Surrogate-model predictions

surrogate r2SCAN+rVV10 run on tetragonal Ba4Sb2O(001) covered by cubic Cu3Au(100) (remark: this method failed a lab check: work of separation) finished: ideal work of separation = 1.31 J/m^2
surrogate r2SCAN+rVV10 run on Cmmm Nb5B6(010) on Immm LiC(101) (remark: this method failed a lab check: work of separation) finished: ideal work of separation = 2.48 J/m^2
surrogate r2SCAN+rVV10 run on fcc Co(100) covered by cubic NiAl(111) finished: ideal work of separation = 3.83 J/m^2
surrogate r2SCAN+rVV10 run on trigonal SrSb2O6(10-11) covered by monoclinic ZrS3(001) finished: ideal work of separation = 0.33 J/m^2
surrogate r2SCAN+rVV10 run on tetragonal Nb5Se4(110) covered by hexagonal MoC(10-10) finished: ideal work of separation = 2.09 J/m^2
surrogate r2SCAN+rVV10 run on hexagonal TaS2(0001) covered by cubic NiMnSb(111) finished: ideal work of separation = 2.04 J/m^2
surrogate r2SCAN+rVV10 run on TiO2(100) (P4_2/mnm) covered by cubic YSb(100) (remark: this method failed a lab check: work of separation) finished: ideal work of separation = 1.21 J/m^2
surrogate r2SCAN+rVV10 run on P6/mmm YSi2(11-20) on P-62m Pd2Ge(10-10) finished: ideal work of separation = 2.32 J/m^2
surrogate r2SCAN+rVV10 run on trigonal SrMg2Sb2(10-11) covered by fcc Cu(111) (remark: this method failed a lab check: work of separation) finished: ideal work of separation = 1.36 J/m^2
surrogate r2SCAN+rVV10 run on Pm-3m LaPb3(111) on R-3m RbSmO2(0001) (remark: this method failed a lab check: work of separation) finished: ideal work of separation = 0.45 J/m^2
surrogate r2SCAN+rVV10 run on Im-3m Fe(110) on P3121 BaZnO2(10-12) (remark: this method failed a lab check: work of separation) finished: ideal work of separation = 2.07 J/m^2
surrogate r2SCAN+rVV10 run on cubic BAs(110) covered by C15 LuIr2(100) (remark: this method failed a lab check: work of separation) finished: ideal work of separation = 2.62 J/m^2